These calculated values have been blurred a little, so none is exact

We ran approximate HSE06 on S on the C sublattice and Sc on the Si sublattice on neighbouring sites in 4H-SiC (remark: at or just beyond a band edge in HSE06) and found that its energy of the +1/-1 transition above the valence band top is 3.54 eV. We ran approximate r2SCAN on the interstitial Co atom [0] in HfZrO4 (ordered ferroelectric, unpaired electrons: 1) and found that its rate-limiting migration barrier (along [1 0 0]) is 1.54 eV. When Pd substituting for Si in silicon is calculated with approximate HSE06, the ε(0/-1) referenced to the valence band edge is 0.49 eV. When a complex of one N atom in place of a host Se atom and Li substituting for Zn at nearest-neighbour separation in zinc-blende ZnSe is calculated with approximate HSE06, the -1/-2 charge-state transition energy above the VBM is 1.23 eV. When the B_Al-B_Al pair in wurtzite AlN (P63mc) is calculated with approximate HSE06 (remark: some electrons of B_Al–B_Al(-2) may be the host's own), the 0/-2 ionization level above the VBM is 5.06 eV. We ran approximate HSE06 on a Ga_Si substitution paired with a Li_i interstitial in α-quartz SiO2 (P3221) (remark: Ga_Si–Li_i(-2) can rearrange into a lower defect; the host may rearrange around Ga_Si–Li_i(-2); some electrons of Ga_Si–Li_i(-2) may be the host's own; Ga_Si–Li_i can rearrange into a lower defect; the host may rearrange around Li_i(-1)) and found that its reaction energy gain for Ga_Si(-1) + Li_i(-1) → Ga_Si–Li_i(-2) is -0.12 eV. When a nearest-neighbor pair of N at an O site and substitutional F on the O sublattice in bixbyite Sc2O3 is calculated with approximate HSE06, the fixed-charge binding energy for F_O(+1) + N_O(0) → F_O–N_O(+1) is 0.54 eV. When the O_i-O_i complex in hexagonal La2O3 is calculated with approximate HSE06, the ε(-2/-4) − E_V is 2.08 eV. When interstitial Br atoms with charge +1 in WSe2 (bulk 2H) is calculated with approximate HSE06, the hopping barrier for long-range diffusion (within the (0 0 1) plane) is 0.31 eV. We ran approximate HSE06 on the Ti-on-Si substitution with substitutional P on the Si site as its nearest neighbour in beta-Si3N4 (remark: some electrons of P_Si–Ti_Si(-5) may be the host's own; P_Si–Ti_Si(-5) may not be converged; some electrons of P_Si(-3) may be the host's own) and found that its binding energy for E_F pinned at the conduction band's bottom is -1.44 eV. We ran approximate HSE06 on a single Si atom replacing Hf and one N atom in an interstitial position side by side in monoclinic HfO2 (remark: the host may rearrange around Si_Hf–N_i(-3)) and found that its thermodynamic charge transition level (-1/-3) from the valence band is 3.42 eV. We ran approximate HSE06 on the Ge_C-C_i complex in C (Fd-3m) and found that its binding energy, neutral complex from neutral partners is 1.21 eV. We ran approximate HSE06 on Ti occupying one Al site and a single La atom replacing Al side by side in α-Al2O3 (R-3c) and found that its pair binding energy for a Fermi level at the valence band's top is -0.25 eV. We ran approximate HSE06 on Na on interstitial sites carrying total charge +1 in YOF (rhombohedral) and found that its diffusion barrier (within the (0 0 1) plane) is 3.34 eV. When the nearest-neighbour configuration of the Hf_Ge substitutional defect and one Y atom in place of a host Ge atom in α-quartz GeO2 is calculated with approximate HSE06 (remark: the host may rearrange around Hf_Ge–Y_Ge(+2); Y_Ge can rearrange into a lower defect; the host may rearrange around Y_Ge(+2); a lower state of Y_Ge(+2) may be missing), the binding energy (positive if they attract) (Hf_Ge(0) + Y_Ge(+2) → Hf_Ge–Y_Ge(+2)) is 0.28 eV. When a vacancy left by a missing B atom as a nearest neighbour of Si occupying one B site in c-BN is calculated with approximate HSE06, the -1/-2 thermodynamic level below the CBM is 2.44 eV. When a vacancy on the Ga sublattice adjacent to an empty As lattice site in In0.5Ga0.5As, with In and Ga in alternate (001) planes (the real alloy is mostly random) is calculated with approximate HSE06, the transition level above valence band (0/-2) is 0.29 eV. When substitutional tungsten on the indium sublattice beside magnesium substituting for zinc in InGaZnO4 (P2/m) (an ordered alloy) is calculated with approximate HSE06, the binding energy when E_F lies at the conduction band's bottom is -0.17 eV. When the +3 state of La(i) in SnO2 (rutile) is calculated with approximate r2SCAN (remark: The lowest form's or the saddle's largest moves, in the smaller cell and then in HSE06, add up to over 0.8 Å, so HSE06's value is less sure), the migration barrier (in all three dimensions) is 2.22 eV. We ran approximate HSE06 on the S_Ge substitutional defect with Si occupying one Ge site as its nearest neighbour in diamond-cubic Ge (Fd-3m) and found that its binding energy (positive if they attract) (S_Ge(+2) + Si_Ge(0) → S_Ge–Si_Ge(+2)) is -0.11 eV. When F on the O sublattice and the La-on-Hf substitution on neighbouring sites in hafnon, HfSiO4 is calculated with approximate HSE06 (remark: the host may rearrange around F_O–La_Hf(-2); the host may rearrange around F_O(-1)), the stabilization energy of the pair in F_O(-1) + La_Hf(-1) → F_O–La_Hf(-2) is 0.55 eV. We ran approximate HSE06 on Cu substituting for Ga directly beside a single As vacancy in zinc-blende GaAs (remark: v_As can rearrange into a lower defect) and found that its fixed-charge binding energy for Cu_Ga(-2) + v_As(+1) → Cu_Ga–v_As(-1) is 1.63 eV. We ran approximate HSE06 on a complex of carbon on the nitrogen site and a vacancy on the oxygen site in orthorhombic Si2N2O and found that its charge-neutral pair binding energy is -0.06 eV. We ran approximate HSE06 on a nearest-neighbor pair of a Cu atom occupying a Zn site and Al at a Zn site in B4 ZnO and found that its binding energy (positive if they attract) (Al_Zn(+1) + Cu_Zn(0) + e⁻ → Al_Zn–Cu_Zn(0)) is 0.44 eV.